Estimates from a network trained on simulations for known or invented materials:

We ran ML-r2SCAN on a learned potential's paths on Zn migration by the vacancy mechanism in Zn4SeTe3 (P-43m) (charge: 2, path: the easiest) and found that its migration energy ΔE_m is 1.17 eV.
When migration of the silver interstitial in AgScSe₂ (P2₁2₁2₁) (ion charge: 2, path: the easiest) is calculated with ML-r2SCAN on a learned potential's paths, the migration energy ΔE_m is 0.16 eV.
When migration of the fluorine interstitial in Ca₂MgTaO₅F (Pc) (ion charge: -1, path: the easiest) is calculated with ML-HSE06 on a learned potential's paths, the migration energy ΔE_m is 0.40 eV.
When migration of the boron interstitial in B₈O (Pm) (ion charge: 2, path: the easiest) is calculated with ML-r2SCAN on a learned potential's paths, the migration energy ΔE_m is 0.53 eV.
When migration of the copper vacancy in Cu₂(HO₄)F (P2₁/c) (ion charge: 2, path: the easiest) is calculated with ML-r2SCAN on a learned potential's paths, the migration energy ΔE_m is 1.27 eV.
We ran ML-r2SCAN on a learned potential's paths on migration of the oxygen interstitial in BaLu₂O₄ (Cmcm) (ion charge: -2, path: the easiest) and found that its migration energy ΔE_m is 0.40 eV.
We ran ML-HSE06 on a learned potential's paths on Al migration by the vacancy mechanism in Gd3CdAlS7 (P63) (charge: 1, path: the easiest) and found that its migration energy ΔE_m is 1.44 eV.
When migration of the tellurium interstitial in CdTe (F4̄3m) (path: the easiest) is calculated with ML-r2SCAN+rVV10 on a learned potential's paths, the migration energy ΔE_m is 0.10 eV.
We ran ML-r2SCAN on a learned potential's paths on migration of the sulfur interstitial in corundum-type In₂S₃ (path: the easiest) and found that its migration energy ΔE_m is 0.41 eV.
When migration of the rhodium vacancy in NbRh (P6̄2m) (path: the easiest) is calculated with ML-r2SCAN on a learned potential's paths, the migration energy ΔE_m is 1.71 eV.
We ran ML-r2SCAN on a learned potential's paths on migration of the vanadium interstitial in A15 V₃Co (path: the easiest) and found that its migration energy ΔE_m is 0.21 eV.
When migration of the fluorine vacancy in Sr₃La(CN₂)₂F₅ (Cm) (ion charge: -1, path: the easiest) is calculated with ML-HSE06 on a learned potential's paths, the migration energy ΔE_m is 0.62 eV.